Crystal & Symmetry & System & Functional & Formation energy [eV] \\
\hline
Mg$_{2}$Pd$_{4}$AuBi & No. 166 & neutral vacancy on the Bi sublattice ($\mathrm{V_{Bi}}$), Bi-rich & ML-r²SCAN & 1.53 \\
Co4Ni5Zn & Cmmm & neutral Ni vacancy, Ni-rich & ML-r²SCAN & 1.55 \\
Mg$_{14}$Cd$_{4}$Ni$_{3}$O$_{21}$ & No. 12 & neutral vacancy on the O sublattice ($\mathrm{V_{O}}$), O-rich & ML-r²SCAN & 4.61 \\
perovskite calcium hafnium sulfide & - & neutral vacancy on the Hf sublattice ($\mathrm{V_{Hf}}$), Hf-rich & ML-r²SCAN & 8.09 \\
SiCO$_{4}$ & No. 164 & neutral vacancy on the O sublattice ($\mathrm{V_{O}}$), O-rich & ML-HSE06 & 4.47 \\
CaZn$_{2}$Ge$_{2}$ & No. 139 & neutral vacancy on the Zn sublattice ($\mathrm{V_{Zn}}$), Zn-rich & ML-r²SCAN & -0.04 \\
NaPdO$_{2}$ & No. 10 & neutral vacancy on the O sublattice ($\mathrm{V_{O}}$), O-rich & ML-r²SCAN & 2.15 \\
Rb2Li2NpSe4 & C2/m & neutral Rb vacancy, Rb-rich & ML-r2SCAN+rVV10 & 3.56 \\